Estimated by a model fitted to DFT

compound, space group, case, theory, result
wurtzite AlN, P63mc, Cl_N-Ge_Al complex, surrogate HSE06, binding energy (positive if they attract) (Fermi level at mid-gap) -1.44 eV
tetragonal SrTiO3, -, As on Ti's site next to O on Sr's site, estimated HSE06, complex binding energy with E_F at the host's own trapped hole's level 0.29 eV
diamond cubic Si, Fd-3m, sodium interstitial beside substitutional silver on the silicon sublattice, surrogate HSE06, "energy lowering upon pairing, Ag_Si(-1) + Na_i(+1) → Ag_Si–Na_i(0) 0.79 eV"
4H-SiC, -, Sn_C substitutional defect and the Si_C substitutional defect side by side, ML-estimated HSE06, Fermi-level-dependent binding energy at mid-gap -0.16 eV